{"compound": "Zn4SbTe5", "space_group": "R3m", "method": "ML-r2SCAN+rVV10", "electrical resistivity times electron MFP [×10⁻¹⁶ Ω m²]": 98}
{"compound": "SrLa₄Zn₅", "space_group": "P4/mmm", "method": "ML-r²SCAN", "electrical resistivity times electron MFP [×10⁻¹⁶ Ω m²]": 17.7}
{"compound": "V₄PRu₃", "space_group": "P4mm", "method": "ML-r²SCAN", "electrical resistivity times electron MFP [×10⁻¹⁶ Ω m²]": 13.7}
{"compound": "Zr₆CuBi", "space_group": "Amm2", "method": "ML-r²SCAN", "electrical resistivity times electron MFP [×10⁻¹⁶ Ω m²]": 22.0}
{"compound": "VPt₃Al", "space_group": "C2/c", "method": "ML-r²SCAN", "electrical resistivity times electron MFP [×10⁻¹⁶ Ω m²]": 20.9}
{"compound": "MnGaFe3B2", "space_group": "Fddd", "method": "ML-r²SCAN", "electrical resistivity times electron MFP [×10⁻¹⁶ Ω m²]": 19.3}
{"compound": "Y₃Fe₄Ge₄", "space_group": "Immm", "method": "ML-r²SCAN", "electrical resistivity times electron MFP [×10⁻¹⁶ Ω m²]": 35.2}
{"compound": "SrIn2CuPt2", "space_group": "P-3m1", "method": "ML-r²SCAN", "electrical resistivity times electron MFP [×10⁻¹⁶ Ω m²]": 13.4}